Surrogate-model predictions

We ran ML-predicted HSE06 on a defect pair of substitutional boron on the hafnium site and the vanadium interstitial in baddeleyite-type HfO2 (remark: shallow levels aren't counted) and found that its (0/+1) defect level above the top of the valence band is 3.46 eV.